Estimated by a model fitted to DFT

tantalum disulfide (0001)/rubidium chloride (100) | ML-r2SCAN+rVV10 (remark: this method failed a lab check: work of separation) | work of separation: 0.3 J/m²
sodium lutetium sulfide (0001)/cadmium fluoride (111) | ML-r2SCAN+rVV10 | work of separation: 0.6 J/m²